Estimates only: a machine-learned model predicted what each named method would give, and no value below is a calculation or measurement. Some random noise has been added.

Method: ML-DFT (r2SCAN); property: interface segregation energy (lowest-energy interface site minus semiconductor bulk site); structure: one lithium atom in an interstitial position at the interface that Si (110) forms with Hf2Ga3 (remark: an idealized interface); value: about -0.8 eV.
Density functional theory with ML-hybrid DFT (HSE06) puts the binding energy of the complex (positive if bound) for neutral defects for Ge on La's site next to Mg on La's site in hexagonal La2O3 (P-3m1) at 3.7 eV.
Note that the ML-DFT (r2SCAN) segregation energy (dopant energy at the best interface site minus that inside the semiconductor) for carbon at an interstitial site at the NiP (relaxed from COD 1537574)/Si (110) interface (remark: an idealized interface) is about -2.0 eV.
For aluminum substituting for Si at the plane of contact between W and Si (110) (remark: an idealized interface), we find the ML-DFT (r2SCAN) interfacial segregation energy (energy at the preferred interface site, taking the semiconductor interior as zero) to be -1.18 eV.
In this work, the interface segregation energy (referenced to the dopant inside the semiconductor, negative if the best interface site attracts it) for a single aluminum atom replacing Si at the interface of Si (100) with an overlayer of SiO2 (remark: an idealized interface; a learned potential made the glass) at the ML-DFT (r2SCAN) level is -1.1 eV.
The ML-hybrid DFT (HSE06) result for the pair binding energy (neutral defects, > 0 is attractive) of the Se-Fe pair (Se_Ge–Fe_i) in zincblende Si0.5Ge0.5 (F-43m, No. 216, chemically ordered alloy) is 0.93 eV.
Applied to Ni on Si's site next to interstitial S in diamond cubic Si (Fd-3m), ML-hybrid DFT (HSE06) gives the binding energy (positive if they attract) (between neutral defects) as 1.5 eV.
For aluminum on the Ge sublattice at the Cr/Ge (100) interface (remark: an idealized interface), the segregation energy per atom (most stable interface position minus a position inside the semiconductor) at the ML-DFT (r2SCAN) level of theory is -0.2 eV.
For the film-substrate work of separation (including relaxation, with the impurity remaining on the surface where it is more stable) for the In (101)/ScPO4 (100) boundary decorated with carbon at 4.4 atoms per nm² (remark: this method failed a lab check: a work of adhesion's change between two substrates), the ML-r²SCAN+rVV10 value is about 0.4 J m-2.
In ML-DFT (r2SCAN), the relaxed adhesion energy (work per area to split the interface, minimized over which surface keeps the impurity) associated with an interface holding 6.2e14 atoms/cm² of chlorine between In (101) and HfN (001) (remark: not checked against measurements) is about 0.1 J m-2.
Within ML-hybrid DFT (HSE06), the complex binding energy (neutral pair from neutral constituents, energy cost of separating the pair) for the C_{Ge}–V_{Ge} pair in zinc-blende Si₀.₅Ge₀.₅ (F-43m, ordered alloy) comes to -0.2 eV.
Next is the Ni (111)/ZrN (110) boundary decorated with zirconium at an areal density of 11.3 nm^-2 (remark: this method has passed no lab check, and failed one on pairs that react), where ML-r²SCAN+rVV10 puts the relaxed interfacial work of separation at 4.1 J m-2.
Result for the phosphorus-on-Se substitution directly beside the oxygen adatom in 1L-MoSe2, ML-hybrid DFT (HSE06) level, defect-pair binding energy (all species neutral, positive for attraction): about 2.35 eV.
Within the ML-hybrid DFT (HSE06) approximation, the binding energy (energy released on pairing) for neutral pair from neutral constituents for Be on Si's site next to interstitial W in diamond cubic Si (Fd-3m) takes the value 2.3 eV.
For Se_{Si}-Ta_{i} in zincblende SiGe (F-43m, #216, atomically ordered alloy), the ML-hybrid DFT (HSE06) binding energy (positive if they attract) (between neutral defects) is about 0.8 eV.
For a system consisting of substitutional tin at the interface of LaCu2 (relaxed from COD 1524225) on Si (100) (remark: an idealized interface), the ML-DFT (r2SCAN) dopant segregation energy is -0.5 eV.
As for the Sb_Ti-Vac_Ti complex in antiferrodistortive TiSrO₃, the association energy (> 0 is attractive) for neutral pair from neutral constituents with ML-hybrid DFT (HSE06) comes out at 3.7 eV.
